Surrogate-model predictions

* SrTiO$_{3}$(100) [Pm$\bar{3}$m]/Sr$_{2}$Ta$_{2}$O$_{7}$(010) [Cmcm] junction: ML-r2SCAN+rVV10 work of separation 1.39 J/m²
* Nb$_{3}$B$_{4}$(101) [Immm]/CdF$_{2}$(111) [Fm$\bar{3}$m] junction: ML-r2SCAN+rVV10 (remark: this method failed a lab check: work of separation) work of separation 1.94 J/m²
* LaRu$_{2}$(110) [Fd$\bar{3}$m]/HfMo$_{2}$(110) [Fd$\bar{3}$m] junction: ML-r2SCAN+rVV10 work of separation 5.55 J/m²
* TiSi$_{2}$(010) [Fddd]/YbSi$_{2}$(11$\bar{2}$0) [P6/mmm] junction: ML-r2SCAN+rVV10 work of separation 1.82 J/m²
* Pm-3m NdZn(100) on C2/m NbTe2(20-1): ML-r2SCAN+rVV10 work of separation 1.77 J/m²
* Pd$_{4}$Se(001) [P$\bar{4}$2$_{1}$c]/TiH$_{2}$(101) [I4/mmm] junction: ML-r2SCAN+rVV10 work of separation 2.94 J/m²
* TiGe$_{2}$(111) [Fddd]/Hf$_{5}$Ge$_{3}$(10$\bar{1}$1) [P6$_{3}$/mcm] junction: ML-r2SCAN+rVV10 work of separation 2.97 J/m²
* P63/mmc Zr2InN(10-10) on P-3m1 PtSe2(0001): ML-r2SCAN+rVV10 work of separation 1.16 J/m²
* Y(0001) on ZnWO4(010) (wolframite structure): ML-r2SCAN+rVV10 (remark: this method failed a lab check: a work of adhesion's change between two substrates) work of separation 2.76 J/m²
* V$_{2}$AlC(0001) [P6$_{3}$/mmc]/TiO$_{2}$(100) [P4$_{2}$/mnm] junction: ML-r2SCAN+rVV10 (remark: this method failed a lab check: work of separation) work of separation 2.74 J/m²
* W(110) [Im$\bar{3}$m]/AgAlSe$_{2}$(101) [I$\bar{4}$2d] junction: ML-r2SCAN+rVV10 (remark: this method failed a lab check: work of separation) work of separation 2.05 J/m²
* MoB(001) [I4$_{1}$/amd]/MgO(100) [Fm$\bar{3}$m] junction: ML-r2SCAN+rVV10 (remark: this method failed a lab check: work of separation) work of separation 0.66 J/m²
* Zr(10$\bar{1}$1) [P6$_{3}$/mmc]/Au(100) [Fm$\bar{3}$m] junction: ML-r2SCAN+rVV10 work of separation 3.94 J/m²
* Mo$_{2}$N(101) [I4$_{1}$/amd]/TiB(210) [Pnma] junction: ML-r2SCAN+rVV10 work of separation 4.55 J/m²
* Sr(10$\bar{1}$1) [P6$_{3}$/mmc]/La$_{2}$Si$_{2}$O$_{7}$(001) [P2$_{1}$/c] junction: ML-r2SCAN+rVV10 (remark: this method failed a lab check: work of separation) work of separation 1.12 J/m²
* Pd$_{3}$Te$_{2}$(110) [Cmcm]/Ga(111) [Cmce] junction: ML-r2SCAN+rVV10 work of separation 2.02 J/m²
* Cmcm CsCuO(100) on F-43m BAs(110): ML-r2SCAN+rVV10 work of separation 0.54 J/m²
* ScAlN$_{2}$(010) [Pmc2$_{1}$] [wurtzite (10-10)]/BaHI(001) [P4/nmm] junction: ML-r2SCAN+rVV10 work of separation 0.43 J/m²
* ZnO(10$\bar{1}$0) [P6$_{3}$mc]/SrO$_{2}$(001) [I4/mmm] junction: ML-r2SCAN+rVV10 work of separation 0.83 J/m²
* GeO$_{2}$(10$\bar{1}$1) [P3$_{1}$21]/Ca$_{2}$SiO$_{4}$(100) [Pnma] junction: ML-r2SCAN+rVV10 work of separation 1.19 J/m²
* In(110) [I4/mmm]/RbDyO$_{2}$(10$\bar{1}$1) [R$\bar{3}$m] junction: ML-r2SCAN+rVV10 (remark: this method failed a lab check: work of separation) work of separation 0.8 J/m²
* Pb(111)–Al-ended V$_{2}$AlC(0001) interface: ML-r2SCAN+rVV10 (remark: this method has passed no lab check, and failed one on pairs that react) work of separation 1.39 J/m²
* P6/mmm HfB2(10-11) on Cmcm V2B3(010): ML-r2SCAN+rVV10 work of separation 4.61 J/m²
* F-43m ZnTe(100) on Pa-3 RuSe2(100): ML-r2SCAN+rVV10 work of separation 0.99 J/m²
* Ta$_{5}$Si$_{3}$(101) [I4/mcm]/Pd$_{2}$B(101) [Pnnm] junction: ML-r2SCAN+rVV10 work of separation 4.19 J/m²
* Ir(001)–Mo-ended Mo$_{3}$Si(001) interface: ML-r2SCAN+rVV10 (remark: this method has passed no lab check, and failed one on pairs that react) work of separation 5.46 J/m²
* V(110) [Im$\bar{3}$m]/KAuO$_{2}$(001) [Pmmm] junction: ML-r2SCAN+rVV10 (remark: this method failed a lab check: work of separation) work of separation 0.32 J/m²
* SrTl(110) [Pm$\bar{3}$m]/YbPd(111) [Pm$\bar{3}$m] junction: ML-r2SCAN+rVV10 work of separation 1.89 J/m²
* P-31m BaSb2O6(10-11) on Pca21 ZrO2(110): ML-r2SCAN+rVV10 work of separation 1.76 J/m²
* Ca(111)–WSi$_{2}$(110) interface: ML-r2SCAN+rVV10 (remark: this method has passed no lab check, and failed one on pairs that react) work of separation 2.17 J/m²
* NaN$_{3}$(01$\bar{1}$2) [R$\bar{3}$m]/PbSb$_{2}$O$_{6}$(10$\bar{1}$2) [P$\bar{3}$1m] junction: ML-r2SCAN+rVV10 work of separation 0.64 J/m²
* YMg(110) [Pm$\bar{3}$m]/Sb$_{2}$S$_{3}$(101) [Pnma] junction: ML-r2SCAN+rVV10 (remark: this method failed a lab check: work of separation) work of separation 2.54 J/m²